Estimates, from a fitted model

# ML-estimated elastic constant C44 [gigapascals]; ML-estimated volume per atom [Å³]; ML-estimated bulk modulus K [GPa]
YHf = 36.8 27.2 62
Ca3Al2Ti3O12 = 103 10.95 165
Cs<sub>2</sub>LiBiBr<sub>6</sub> = 8.4 35.5 15.8
Zr3.45Bi0.55 = 41.5 23.1 95
ZrAl<sub>2</sub>FeAs<sub>7</sub> = 60 18.12 101
NbC<sub>0.9447</sub>Pt<sub>0.0193</sub> = 182 11.14 294
TiO<sub>3</sub> = 43.7 10.99 85
RbLa<sub>3</sub>CdO<sub>3</sub>F<sub>6</sub> = 31.8 16.06 78
W3Sn = 103 16.46 259
ErAsO<sub>4</sub> = 65 12.83 144
Co<sub>0.99</sub>Pt<sub>0.01</sub> = 92 11.11 192
B4Ca2H19Tm = 13.8 9.70 31.0
PbPdSeO<sub>6</sub> = 37.4 12.55 113
RbBaF<sub>3</sub> = 14.0 22.0 38.0
C3Ti5 (I4/mcm) = 107 12.32 185
BaI<sub>2</sub>Cl<sub>8</sub> = 6.5 31.7 10.7